# ML estimates for possibly hypothetical materials

ML-r2SCAN meta-GGA gives ZrMo [Cmmm, No. 65] a vibrational free energy (1000 K) of -408 meV/atom.

ML-r2SCAN meta-GGA predicts that NiAg2Au2 [C2/m, No. 12] has an elastic constant (C12) of 121 GPa.